Surrogate-model predictions

- c-In2O3, H_i-Be_In associate: estimated hybrid DFT (HSE06) binding energy (positive if they attract) (Be_In(0) + H_i(+1) → Be_In–H_i(+1)) 0.65 eV
- alpha-Ge, interstitial vanadium next to interstitial cobalt: estimated hybrid DFT (HSE06) binding energy (positive if they attract) (between neutral defects) 0.61 eV